Ir₂CdB₂ (011) surface (Fddd); ML-DFT-r2SCAN; electron work function 4.57 eV
rubidium hexachlorohafnate (Rb₂HfCl₆) (Fm-3m); ML-r2SCAN+rVV10; electron effective mass m* 2.07 mₑ
glassy Zn₂₇Ge₃₀Se₄₃; ML-r2SCAN+rVV10 (remark: a learned potential made the glass); mass density 4.90 g/cm³
ZrW2C4 (Pbcn), (001) surface; ML-DFT-r2SCAN; surface formation energy 2.02 J/m2
junction between SrGeO₃ and CaHfO₃, strained to AgTa₀.₇₅Nb₀.₂₅O₃ (001); an ML model of a dielectric-dependent hybrid with spin–orbit coupling (remark: this method failed a lab check); valence band offset ΔEv (positive if lower in the second layer) 0.37 eV
Fm-3m PbTe(111) on F-43m SiGe(110); ML-r2SCAN+rVV10 with HSE06 band edges; valence band offset ΔEv (positive if lower in the substrate) -0.34 eV
junction between In₀.₁₈₇₅Al₀.₀₆₂₅Ga₀.₇₅N and ZnO, strained to ZnO (0001); ML-HSE06 with spin–orbit coupling (remark: this method failed a lab check); valence band offset ΔEv (positive if lower in the second layer) 0.07 eV
glassy Sb₁₇Te₃₇Se₄₆; ML-r2SCAN+rVV10 (remark: a learned potential made the glass); Young's modulus (Y) 18.4 GPa
Ar(110)/InP(110) interface; ML-r2SCAN+rVV10 with HSE06 band edges; valence band offset ΔEv (positive if lower in the substrate) -5.69 eV
glassy 68.8ZrO₂·27.1HfO₂·4.2Al₂O₃; ML-r2SCAN+rVV10 (remark: a learned potential made the glass); mass density 6.43 g/cm³
TaAl3 on α-Ga2O3(0001); ML-DFT-r2SCAN; energy per unit interface area -3.18 J/m2
elemental chromium (Cr) (P6₃/mmc), Zr in dilute solid solution; ML-DFT-r2SCAN; heat of solution with respect to the pure elemental solute 1.39 eV
Re impurity in Ta at T = 800 K; ML-DFT-r2SCAN; ΔG_seg (bulk → GB) -0.13 eV
magnesium metaborate (MgB₂O₄) (Cmce); ML-DFT-r2SCAN; elastic shear modulus 118 GPa
antiperovskite AlSm₃C; ML-DFT-r2SCAN; average linear thermal expansion coefficient at 300 K 7.9 ×10⁻⁶ K⁻¹
Al0.5Ga0.5As0.625P0.375/In0.1875Ga0.8125As on GaAs(001); ML-HSE06 with spin–orbit coupling (remark: this method failed a lab check); conduction band offset ΔEc (positive if lower in the first layer) -0.38 eV